Surrogate-model predictions

surrogate HSE06 predicts that nitrogen substituting for oxygen next to sulfur replacing an oxygen atom in polar orthorhombic HfO2 has a reaction energy gain for N_O(+3) + S_O(+2) → N_O–S_O(+5) of 1.26 eV.
surrogate HSE06 predicts that the Au_C-F_C pair in 4H-SiC [P63mc] (remark: shallow levels aren't counted) has a charge transition level (-1/-2) below the conduction band minimum of 0.48 eV.